Learned estimates of DFT results for real and hypothetical materials (not first-principles results).

Crystal	Symmetry	Method	Result
K6In3IrO11	P41	ML-r²SCAN	mh* 15 m_e
Ge1 S6 Si2	C2/c	ML-r²SCAN	mh* 1.4 m_e
Cs1 K3 P4 S12	P4_12_12	ML-HSE06 with spin-orbit coupling where it matters, averaged at 300 K, over all directions	average hole effective mass (HSE06) 2.8 m_e
Ca3 Co1 O6 Zn1	Cc	ML-r²SCAN+U+rVV10	mh* 4 m_e
Ba2RhTaO6	Fm-3m	ML-r²SCAN	mh* 2.7 m_e
Ba1 Ho1 O10 Rh1 Zr3	Imma	ML-r²SCAN	mh* 3.0 m_e
Mo1 Ni1 O7 W1	P-1	ML-r²SCAN+U	mh* 6 m_e
Na2 O14 P1 V3 Y2	P2_1	ML-r²SCAN	mh* 13 m_e
C12H12F3NO3S	P1	ML-r²SCAN+rVV10	mh* 13 m_e
As2 Se1 Sn1 Zn2	I-4m2	ML-r²SCAN	mh* 0.4 m_e
Li1 Mn1 O8 Se2	C2/m	ML-r²SCAN+U	mh* 7 m_e
Cs1 In7 Se9	Pmmn	ML-r²SCAN+rVV10	mh* 1.5 m_e